Estimates for ideal, clean interfaces

[estimated r2SCAN+rVV10] Imma BaAg2(112) on Pbcn FeAl3Si2(001): ideal work of separation (W_sep) = 2.29 J m-2
[estimated r2SCAN+rVV10] Pt5Se4(001)/Hf5Ge3(10-10) stack: ideal work of separation (W_sep) = 3.27 J m-2
[estimated r2SCAN+rVV10] palladium monosilicide (011)/ditellurium pentoxide (001) stack (remark: this method failed a lab check: work of separation): ideal work of separation (W_sep) = 1.56 J m-2
[estimated r2SCAN+rVV10] titanium disilicide (001) (Cmcm)/BaMg2P2(10-11) stack (remark: this method failed a lab check: work of separation): ideal work of separation (W_sep) = 1.04 J m-2